Estimates from a network trained on simulations for materials that may not exist.

Ba₃PdBi₂ (space group Pnma) by ML-r2SCAN+rVV10 → bulk modulus 30.7 GPa